# Approximate values from a learned model for possibly hypothetical materials (not first-principles results)

| compound | method | remark | Schottky barrier to the conduction band [eV] |
|---|---|---|---|
| fcc Ag(100) on rhombohedral NaYS2(0001) | ML-r2SCAN+rVV10 with HSE06 band edges | this method failed a lab check | 1.92 |